ML-DFT (r2SCAN) gives a dilute Ba impurity in Cu a heat of solution with respect to the pure elemental solute of 4.31 eV.

ML-DFT (r2SCAN) predicts that a dilute Zn impurity in bcc Cr has a heat of solution with respect to the pure elemental solute of 0.48 eV.

ML-DFT (r2SCAN) gives a dilute Nb impurity in Mo a heat of solution with respect to the pure elemental solute of -0.48 eV.

ML-DFT (r2SCAN) predicts that a dilute Mn solute in Ca in P6/mmm has a heat of solution with respect to the pure elemental solute of 0.64 eV.